Estimated by a model fitted to DFT

Si, pair made of a vanadium interstitial defect and a copper interstitial defect | ML-predicted HSE06 (remark: shallow levels aren't counted) | ε(2+/+) − E_v: 0.48 eV
rhombohedral LaAlO₃ in R3̄c, Clᵢ–Be_La pair | estimated HSE06 (remark: shallow levels aren't counted) | ε(3+/2+) − E_v: 0.23 eV
Cu₂O in Pn3̄m, Mn_Cu–Li_Cu pair | ML-HSE06 (remark: shallow levels aren't counted) | ε(2+/+) − E_v: 0.38 eV
monoclinic HfO₂, W_Hf–Re_Hf pair | estimated HSE06 (remark: shallow levels aren't counted) | ε(3+/2+) − E_v: 2.59 eV
wurtzite GaN in P63mc, Te on N's site next to interstitial Fe | ML-estimated HSE06 (remark: shallow levels aren't counted) | ε(3+/2+) − E_v: 0.42 eV
cubic In₂O₃, V_In–Na_In pair | ML-estimated HSE06 (remark: shallow levels aren't counted) | ε(+/0) − E_v: 0.85 eV
monoclinic ZrO₂, Liᵢ–C_O pair | ML-HSE06 (remark: shallow levels aren't counted) | ε(5+/+) − E_v: 2.72 eV
4H-SiC in P6₃mc, Ge_Si–Bi_Si pair | surrogate HSE06 (remark: shallow levels aren't counted) | ε(+/-) − E_v: 2.43 eV
α-quartz GeO2 in P3121, W on Ge's site next to interstitial Co | estimated HSE06 (remark: shallow levels aren't counted) | ε(2+/+) − E_v: 2.51 eV
α-quartz SiO₂ in P3₂21, Fᵢ–V_O pair | ML-estimated HSE06 (remark: shallow levels aren't counted) | ε(+/-) − E_v: 4.61 eV
alpha-Al₂O₃ in R3̄c, Feᵢ–Mg_Al pair | estimated HSE06 (remark: shallow levels aren't counted) | ε(2+/+) − E_v: 2.06 eV
rutile SnO₂ in P4₂/mnm, Cuᵢ–Y_Sn pair | ML-estimated HSE06 (remark: shallow levels aren't counted) | ε(2+/+) − E_v: 0.57 eV
ordered Hf₀.₅Zr₀.₅O₂ in Pc, Fe_Hf–Al_Zr pair, ordered alloy phase | estimated HSE06 (remark: shallow levels aren't counted) | ε(-/2-) − E_v: 1.4 eV
BN in F-43m, Sb on B's site next to interstitial Mn | ML-predicted HSE06 (remark: shallow levels aren't counted) | ε(4+/3+) − E_v: 1.18 eV
wurtzite AlN in P63mc, In on Al's site next to interstitial vanadium (V, which isn't a vacancy) | ML-estimated HSE06 (remark: shallow levels aren't counted) | ε(+/0) − E_v: 4.12 eV
beta-Si₃N₄, Crᵢ–Be_Si pair | ML-HSE06 (remark: shallow levels aren't counted) | ε(2+/+) − E_v: 0.56 eV